Estimated by a model fitted to DFT

Crystal & System & Method & Result \\
\hline
polar orthorhombic HfO2 & P_i migration, 3+ charge state & ML-predicted DFT-r2SCAN & migration barrier 1.41 eV \\
4H-SiC & N_i-Ag_C complex & ML-estimated DFT-HSE06 & binding energy (positive if they attract) (Ag_C(-1) + N_i(0) → Ag_C–N_i(-1)) 1.53 eV \\